These calculated values have been blurred a little, so none is exact

The C_Si-Hf_Si associate in β-silicon nitride was studied in approximate HSE06, where its donor ionization energy (0/+) equals 5 eV.